Estimates for ideal, clean interfaces

C2/c Cu6Sn5(100) on P4/mbm Hf3Si2(110) by ML-r2SCAN+rVV10 → separation work 3.42 J/m^2
lithium(110) deposited on Ru-terminated ruthenium monosilicide (111) by ML-r2SCAN+rVV10 (remark: this method has passed no lab check, and failed one on pairs that react) → ideal work of separation (W_sep) 2.53 J/m^2
L21 Co2FeAl(100) on rock-salt indium monotelluride (100) by ML-r2SCAN+rVV10 → separation work 2.19 J/m^2
hexagonal chromium aluminum carbide (0001) on titanium disilicide (111) [Fddd] by ML-r2SCAN+rVV10 → separation work 4.19 J/m^2